Properties predicted by machine learning for materials that may not exist

[ML-r2SCAN] (331)-oriented In2Au surface (Fm-3m, no. 225): work function Φ = 4.2 eV
[ML-r2SCAN] (-112)-oriented TaY2BiSr4O12 surface (P-1, no. 2): surface formation energy = 1.2 J/m2
[ML-HSE06 with spin–orbit coupling] InN/Al0.75Ga0.25As0.9375Sb0.0625 on Al0.9375Ga0.0625As(001) (remark: this method failed a lab check): barrier height for electrons going from InN to Al0.75Ga0.25As0.9375Sb0.0625 = 1.2 eV
[ML-HSE06] Ni2LuO4 (Fd-3m, no. 227): estimated band gap = 0.0 eV
[ML-r2SCAN] Al3HfSi2 (I4/mmm, no. 139), neutral Al vacancy, Al-rich: defect formation energy = 0.4 eV
[ML-r2SCAN] BaZr4N6 (Cmcm), (023) surface: ionization energy = 3.7 eV
[ML-HSE06] C11H16O2S5 (P2_1, no. 4): ε_s = 3.8
[ML-r²SCAN+rVV10 with HSE06 band edges] BaSnO3(100) (Pm-3m)/C(100) (Fd-3m): barrier height for holes going from BaSnO3 to C = -1.7 eV
[an ML model of a dielectric-dependent hybrid with spin–orbit coupling] β-Al0.5In0.25Ga1.25O3/β-(In0.25Ga0.75)2O3 heterojunction, strained to β-Ga2O3 (001) (remark: this method failed a lab check): barrier height for electrons going from β-Al0.5In0.25Ga1.25O3 to β-In0.5Ga1.5O3 = -0.5 eV
[ML-r2SCAN] SrSO4 (strontium sulfate) (Cmcm, no. 63), (010) surface: ionization energy = 7.3 eV
[ML-r2SCAN] ZrSc2Y (R-3m, no. 166), neutral Y vacancy, Y-rich: defect formation energy = 1.9 eV
[ML-RPBE] (112)-oriented Ag2Pd3CuTi2 surface (P-4m2, no. 115): ΔE_H (RPBE) = -0.3 eV
[ML-r2SCAN] Sn4GaDy3 (P-6, no. 174), Sn/Ga site exchange, charge: 0: defect formation energy E_form of a closely spaced antisite pair = 0.5 eV
[ML-r²SCAN+rVV10 with HSE06 band edges] monolayer SnSe on Pb(111) (remark: this method failed a lab check): Schottky barrier height for electrons = 0.6 eV
[an ML model of the study of adsorption in HSE06 (starting from r²SCAN's structures)] (010)-oriented GaIn3N4 surface (Pmn2_1, no. 31): CO adsorption energy (HSE06) = -1.0 eV
[ML-HSE06] Na2Cd2InGaF12 (P21/c): estimated band gap = 6.0 eV